Machine-learning estimates, not calculations

corundum (Al2O3), Be_Al substitutional defect as a nearest neighbour of Se occupying one O site by estimated HSE06 (remark: shallow levels aren't counted) → (+5/+4) level measured from the valence band maximum 0 eV
crystalline InGaZnO4, with Ga and Zn ordered in rows, nearest-neighbor pair of a Si atom occupying an O site and Cd at a Ga site by ML-HSE06 (remark: shallow levels aren't counted) → ε(+3/+1) above the valence band maximum 2 eV
zinc-blende GaAs, single As interstitial next to substitutional Lu on the Ga site by ML-predicted HSE06 (remark: shallow levels aren't counted) → +1/0 level, VBM-referenced 0.74 eV
BN (F-43m), Ag_B-C_i complex by ML-predicted HSE06 (remark: shallow levels aren't counted) → ε(-1/-2) above the valence band maximum 4.01 eV
4H-SiC, Br on Si's site next to interstitial C by ML-HSE06 (remark: shallow levels aren't counted) → transition level above valence band (0/-1) 2.42 eV
bixbyite In2O3, Ba on In's site next to S on O's site by ML-estimated HSE06 (remark: shallow levels aren't counted) → +3/+1 level, VBM-referenced 1.4 eV
germanium, Ti_Ge substitutional defect paired with one Mo atom in place of a host Ge atom at nearest-neighbour distance by ML-estimated HSE06 (remark: shallow levels aren't counted) → location of ε(+1/0) above the valence band edge 0.42 eV
wurtzite ZnO (P63mc), Mo occupying one Zn site and a single F atom replacing O side by side by ML-HSE06 (remark: shallow levels aren't counted) → +2/+1 level relative to the VBM 2.12 eV
CaF2 (Fm-3m), interstitial Be directly beside the B-on-Ca substitution by ML-estimated HSE06 (remark: shallow levels aren't counted) → +3/+1 level relative to the VBM 5.3 eV
Hf0.5Zr0.5O2 in hafnia's polar orthorhombic form, with Hf and Zr in alternate (001) planes, W on the Zr sublattice paired with Mn at an interstitial site at nearest-neighbour distance by surrogate HSE06 (remark: shallow levels aren't counted) → transition level for -3/-4 relative to the VBM 5.24 eV
tetragonal rutile SnO2, complex of Re substituting for Sn and a single Ti atom replacing Sn at nearest-neighbour separation by ML-HSE06 (remark: shallow levels aren't counted) → energy of the +2/+1 transition above the valence band top 2.32 eV
monoclinic HfO2, vacancy of O next to interstitial Mn by surrogate HSE06 (remark: shallow levels aren't counted) → transition level for -2/-3 relative to the VBM 5.59 eV
zinc-blende GaSb, one O atom in place of a host Sb atom adjacent to a vacancy left by a missing Ga atom by ML-predicted HSE06 (remark: shallow levels aren't counted) → transition level above valence band (-1/-2) 0.22 eV
zircon-type ZrSiO4, nearest-neighbor pair of Ti on the Zr site and a Ga atom occupying a Zr site by surrogate HSE06 (remark: shallow levels aren't counted) → transition level above valence band (-1/-2) 4.27 eV
β-Si3N4, first-neighbour pair formed by a single P atom replacing N and one Ta atom in place of a host Si atom by ML-estimated HSE06 (remark: shallow levels aren't counted) → thermodynamic charge transition level (-1/-3) from the valence band 5.38 eV
sinoite (Si2N2O), complex of As on the Si site and F on the O site by surrogate HSE06 (remark: shallow levels aren't counted) → E(-2/-4) − E_VBM 6.48 eV
2H-WSe2, nearest-neighbour configuration of a single Cl interstitial and the Be interstitial by ML-estimated HSE06 (remark: shallow levels aren't counted) → +3/+1 level, VBM-referenced 0.28 eV
wurtzite AlN, Mn in place of one Al atom beside substitutional Fe on the Al sublattice by ML-estimated HSE06 (remark: shallow levels aren't counted) → transition level above valence band (0/-1) 2.24 eV
wurtzite GaN (P63mc), V_N-K_i complex by ML-predicted HSE06 (remark: shallow levels aren't counted) → transition level above valence band (+1/0) 2.54 eV
quartz-type GeO2, W_Ge-V_Ge complex by ML-estimated HSE06 (remark: shallow levels aren't counted) → 0/-1 ionization level above the VBM 3.58 eV
SiGe, ordered as zinc blende (the real alloy is random), C interstitial as a nearest neighbour of a single Sn atom replacing Si by ML-estimated HSE06 (remark: shallow levels aren't counted) → thermodynamic +1/0 level above the valence band 0.13 eV
2H-MoS2 (P63/mmc), substitutional Cu on the Mo site paired with the Cl interstitial at nearest-neighbour distance by surrogate HSE06 (remark: shallow levels aren't counted) → location of ε(-1/-2) above the valence band edge 0.96 eV
HfSiO4 (I41/amd), Mg replacing a Si atom next to a H atom at an interstitial site by estimated HSE06 (remark: shallow levels aren't counted) → transition level above valence band (+1/0) 1.2 eV
α-quartz SiO2 (P3221), nearest-neighbour configuration of Fe substituting for Si and Zn on the Si sublattice by ML-predicted HSE06 (remark: shallow levels aren't counted) → energy of the -1/-2 transition above the valence band top 3.15 eV